Output of a DFT surrogate for materials that may not exist (not simulated directly).

Task: estimate the ML-r2SCAN meta-GGA result for Zr4TaFe5 in P4/mmm.
Answer: imaginary part of the dielectric function at 633 nm 24.5

Task: estimate the ML-r2SCAN meta-GGA result for Mn2O in Pnnm.
Answer: imaginary part of the dielectric function at 633 nm 11.4

Task: estimate the ML-r2SCAN meta-GGA result for Fe$_6$Pd$_5$Pt intermetallic in Immm.
Answer: imaginary part of the dielectric function at 633 nm 25.1

Q: What does ML-r2SCAN meta-GGA give for MnPd$_2$In$_6$ intermetallic in P-3m1?
A: The imaginary part of the dielectric function at 633 nm is 18.3.